Machine-learning estimates for known or invented materials (not simulated directly).

an ML model of a dielectric-dependent hybrid+SOC run on β-(Al0.625Ga0.375)2O3/β-Al1.5In0.25Ga0.25O3 heterojunction, pseudomorphic on β-Ga2O3(001) (remark: this method failed a lab check) finished: conduction band offset ΔEc (positive if lower in the first layer) = -0.22 eV
an ML model of a dielectric-dependent hybrid+SOC run on β-Ga2O3/β-(Al0.75Ga0.25)2O3 heterojunction, pseudomorphic on β-Al0.75Ga1.25O3(010) (remark: this method failed a lab check) finished: conduction band offset ΔEc (positive if lower in the first layer) = 1.55 eV
an ML model of a dielectric-dependent hybrid+SOC run on Sr0.5Pb0.5Hf0.5Ti0.5O3/SrZr0.5Hf0.5O3 on SrTiO3(001) (remark: this method failed a lab check) finished: conduction band offset ΔEc (positive if lower in the first layer) = 1.36 eV
an ML model of a dielectric-dependent hybrid+SOC run on PbSnO3/CaHf0.75Ge0.25O3 on NdScO3(001) (remark: this method failed a lab check) finished: conduction band offset ΔEc (positive if lower in the first layer) = 2.50 eV
an ML model of a dielectric-dependent hybrid+SOC run on PbZr0.75Ti0.25O3/KTaO3 heterojunction, pseudomorphic on SrTiO3(001) (remark: this method failed a lab check) finished: conduction band offset ΔEc (positive if lower in the first layer) = -0.43 eV
an ML model of a dielectric-dependent hybrid+SOC run on La0.5Y0.5Al0.5Sc0.5O3/KNbTe3 heterojunction, pseudomorphic on YGa0.25Lu0.75O3(001) (remark: this method failed a lab check) finished: conduction band offset ΔEc (positive if lower in the first layer) = -3.02 eV
an ML model of a dielectric-dependent hybrid+SOC run on β-(In0.125Ga0.875)2O3/β-(Al0.75Ga0.25)2O3 heterojunction, pseudomorphic on β-Al0.75Ga1.25O3(−201) (remark: this method failed a lab check) finished: conduction band offset ΔEc (positive if lower in the first layer) = 1.35 eV
an ML model of a dielectric-dependent hybrid+SOC run on KTaO3/Ba0.5Pb0.5TiO3 heterojunction, pseudomorphic on AgTaO3(001) (remark: this method failed a lab check) finished: conduction band offset ΔEc (positive if lower in the first layer) = -0.18 eV
an ML model of a dielectric-dependent hybrid+SOC run on β-Al0.25In0.25Ga1.5O3/β-(Al0.625Ga0.375)2O3 heterojunction, pseudomorphic on β-Al0.5In0.25Ga1.25O3(010) (remark: this method failed a lab check) finished: conduction band offset ΔEc (positive if lower in the first layer) = 1.26 eV
an ML model of a dielectric-dependent hybrid+SOC run on β-Al0.75In0.25GaO3/β-(Al0.75Ga0.25)2O3 heterojunction, pseudomorphic on β-AlIn0.5Ga0.5O3(−201) (remark: this method failed a lab check) finished: conduction band offset ΔEc (positive if lower in the first layer) = 0.61 eV
an ML model of a dielectric-dependent hybrid+SOC run on β-Al0.25In0.25Ga1.5O3/β-(Al0.25Ga0.75)2O3 heterojunction, pseudomorphic on β-Al0.75In0.25GaO3(−201) (remark: this method failed a lab check) finished: conduction band offset ΔEc (positive if lower in the first layer) = 0.20 eV
an ML model of a dielectric-dependent hybrid+SOC run on β-Al0.5In0.5GaO3/β-Al1.5In0.25Ga0.25O3 heterojunction, pseudomorphic on β-Al0.5In0.25Ga1.25O3(−201) (remark: this method failed a lab check) finished: conduction band offset ΔEc (positive if lower in the first layer) = 0.83 eV